A fitted model's guesses for possibly hypothetical materials (not first-principles results):

When CrCuHfS4 (Cm) is calculated with ML-r2SCAN, the direction-averaged phonon thermal conductivity of the isotopically pure crystal at room temperature from the Boltzmann transport equation with r2SCAN is 3.8 W m-1 K-1.
When BaI2OSr (C2/m) (at T = 300 K) is calculated with ML-r2SCAN, the isotopically pure lattice thermal conductivity is 0.85 W m-1 K-1.